Machine-learning estimates, not calculations

GaP, interstitially diffusing La with charge +3, zinc-blende by estimated HSE06 → rate-limiting migration barrier 1.57 eV
HfZrO4 (Pc), Y on Zr's site next to Zn on Zr's site, an ordered alloy by surrogate HSE06 → equilibrium binding energy at mid-gap -0.2 eV
4H-SiC (P63mc), Ge_Si-Mo_Si complex by ML-predicted HSE06 (remark: shallow levels aren't counted) → +2/+1 level relative to the VBM 0.76 eV
monoclinic ZrO2, La substituting for Zr beside In on the Zr site by ML-predicted HSE06 → binding energy (positive if they attract) (In_Zr(-1) + La_Zr(-1) → In_Zr–La_Zr(-2)) -0.03 eV
low quartz (SiO2), nearest-neighbor pair of a phosphorus atom occupying an oxygen site and magnesium replacing a silicon atom by ML-predicted HSE06 → binding energy associated with Mg_Si(+1) + P_O(+2) → Mg_Si–P_O(+3) 8.09 eV
hafnon, HfSiO4, P occupying one Si site in the first coordination shell of one Zn atom in place of a host Si atom by ML-HSE06 (remark: shallow levels aren't counted) → +1/0 ionization level above the VBM 1.05 eV
silicon, Ge occupying one Si site immediately neighbouring the V_Si defect by surrogate HSE06 (remark: shallow levels aren't counted) → -1/-2 thermodynamic level below the CBM 0.1 eV
SiGe, ordered as zinc blende (the real alloy is random), Sn on Ge's site next to interstitial Co by surrogate HSE06 → binding energy of the 0 complex 0.04 eV
ZB GaAs, Li_i defect and a single As atom replacing Ga on neighbouring sites by estimated HSE06 → binding energy of the -1 complex 0.37 eV
zinc-blende InP, single Mn interstitial in the first coordination shell of one O atom in place of a host P atom by ML-estimated HSE06 → binding energy with the Fermi level at the valence band's top -0.45 eV
c-In2O3, vanadium interstitial defect adjacent to Mo replacing In by ML-estimated hybrid DFT (HSE06) → binding energy for (Mo_In–vanadium_i)^+3 from Mo_In^+1 + vanadium_i^+2 (positive means attraction) -0.49 eV
rhombohedral LaAlO3, Na_Al substitutional defect adjacent to interstitial Ni by surrogate HSE06 (remark: shallow levels aren't counted) → transition level below conduction band (0/-1) 2.7 eV
crystalline InGaZnO4, with Ga and Zn ordered in rows, B_Ga-Mg_In complex by ML-predicted HSE06 → binding energy at E_F = mid-gap 0.02 eV
ceria (CeO2) (Fm-3m), substitutional Ba on the Ce site with the C-on-Ce substitution as its nearest neighbour by ML-estimated HSE06 → binding energy (positive if they attract) (between neutral defects) 1.68 eV
cuprite Cu2O, nearest-neighbour configuration of interstitial H and the Be_i defect by estimated HSE06 (remark: shallow levels aren't counted) → position of the +1/0 level above the VBM 1.67 eV
diamond, Zn substituting C and migrating via a C vacancy, q = -2 by ML-r2SCAN → migration barrier 8.42 eV
AlN (P63mc), Hf interstitial, q = +2, wurtzite by estimated r2SCAN → migration barrier 1.95 eV
bulk hexagonal BN, Cl on the N sublattice paired with W occupying one B site at nearest-neighbour distance by ML-predicted HSE06 → binding energy of the neutral pair 2.85 eV
monoclinic HfO2 (No. 14), interstitial vanadium diffusion, monoclinic, 5+ charge state by ML-predicted hybrid DFT (HSE06) → migration barrier 2.22 eV
rutile SnO2, Be at a site normally held by Sn and Si substituting for Sn side by side by estimated HSE06 → pair binding energy at total charge +1 1.03 eV
wurtzite GaN, Fe_Ga-Hf_Ga complex by ML-HSE06 → charge-neutral pair binding energy 1.14 eV
Si2N2O (Cmc21), Te hopping via vacancies, orthorhombic, on N's site, paired with a vacancy of N, charge +2 by ML-predicted r2SCAN → migration barrier 4.4 eV
rock-salt MgO, nearest-neighbor pair of nitrogen replacing an oxygen atom and gallium at an oxygen site by ML-predicted HSE06 → pair binding energy for a Fermi level at the valence band's top -0.63 eV
quartz-type GeO2, F at a site normally held by O paired with S on the O sublattice at nearest-neighbour distance by ML-estimated HSE06 (remark: shallow levels aren't counted) → (+1/-1) level measured from the valence band maximum 4.16 eV